Estimates for ideal, clean interfaces

When Fm-3m Co2MnAl(100) on top of P6_3/mmc Ti(10-10) is calculated with ML-r²SCAN+rVV10, the separation work is 4.72 J/m^2.

We ran ML-r²SCAN+rVV10 on Fm-3m Ir(110) on top of Pm-3m CoAl(110) and found that its separation work is 5.34 J/m^2.